# Machine-learning estimates for real and hypothetical materials

amorphous P3Se80Te17 by ML-r2SCAN+rVV10 (remark: a learned potential made the glass) → Young's modulus E 13 GPa
Ba4Pt2Zn3 [C2/m, monoclinic] by ML-r²SCAN → E_f -0.5 eV/atom
PdBi2/ML MoSSe (S side down) contact by ML-r2SCAN+rVV10 with HSE06 band edges (remark: this method failed a lab check) → barrier height ΦBn 0.2 eV
CaV2O6 (calcium metavanadate) [C2/m, monoclinic], C on the O site (C(O)), in the growth that favours it most by ML-r2SCAN with HSE06 band edges (remark: further charges may be stable) → defect formation energy E^f for a mid-gap Fermi level 5.1 eV